Machine-learning estimates, not calculations

Within surrogate r2SCAN+rVV10, P63/mmc Zr(10-10) on Cmcm CaTi2O4(021) is found to have a work per unit area to separate the interface into two free surfaces of 3.37 J/m².
Within surrogate r2SCAN+rVV10, CsCl-type TmTl(111) on WC-type ZrTe(101̄1) is found to have a work per unit area to separate the interface into two free surfaces of 1.98 J/m².
hexagonal BaAg₅(101̄0) on tetragonal Hf₃Si₂(100) was studied in surrogate r2SCAN+rVV10, where its work per unit area to separate the interface into two free surfaces equals 2.65 J/m².
Within surrogate r2SCAN+rVV10, α-W(100) on olivine-type BeAl₂O₄(010) (remark: this method failed a lab check: work of separation) is found to have a work per unit area to separate the interface into two free surfaces of 1.99 J/m².